{"compound": "rhodium monosilicide", "space_group": "Pnma, No. 62", "system": "(101) surface plane", "method": "ML-DFT (r2SCAN)", "work function [eV]": 5.0}